# Surrogate-model predictions for known or invented materials (not first-principles results)

With ML-r²SCAN, we obtain for orthorhombic Sr2ZnIn3 (space group Fmmm) a resistivity times mean free path along worst axis of 32.4 ×10⁻¹⁶ Ω m². With ML-r²SCAN, we obtain for tetragonal MgTaZn2 (space group P4/mmm) a resistivity times mean free path along worst axis of 23.3 ×10⁻¹⁶ Ω m². With ML-r²SCAN, we obtain for tetragonal ScLa2Ir2 (space group P4/mbm) a resistivity times mean free path along worst axis of 25.0 ×10⁻¹⁶ Ω m². With ML-r²SCAN, we obtain for hexagonal Ca2SeMg3 (space group P6_3/mmc) a resistivity times mean free path along worst axis of 25.0 ×10⁻¹⁶ Ω m². Calculations on Nb2MnPd (space group P4/mmm) with ML-r²SCAN yield a resistivity times mean free path along worst axis of 18.6 ×10⁻¹⁶ Ω m². Calculations on hexagonal SmCo3B2 (space group P6/mmm) with ML-r²SCAN yield a resistivity times mean free path along worst axis of 34.2 ×10⁻¹⁶ Ω m². With ML-r²SCAN, we obtain for monoclinic Sc9Si2Sn2Ir4 (space group Pc) a resistivity times mean free path along worst axis of 73 ×10⁻¹⁶ Ω m². With ML-r²SCAN, we obtain for tetragonal MoInAl2 (space group P4/mmm) a resistivity times mean free path along worst axis of 16.8 ×10⁻¹⁶ Ω m². Calculations on tetragonal ScCo4ZnGa2 (space group P4/mmm) with ML-r²SCAN yield a resistivity times mean free path along worst axis of 31.7 ×10⁻¹⁶ Ω m². With ML-r²SCAN, we obtain for hexagonal Tb5Ca3 (space group P6_3/mcm) a resistivity times mean free path along worst axis of 48.0 ×10⁻¹⁶ Ω m². With ML-r²SCAN, we obtain for tetragonal ZrPd9Cu2 (space group P4/mmm) a resistivity times mean free path along worst axis of 15.5 ×10⁻¹⁶ Ω m². With ML-r²SCAN, we obtain for monoclinic La3NiC4 (space group C2/m) a resistivity times mean free path along worst axis of 24.0 ×10⁻¹⁶ Ω m².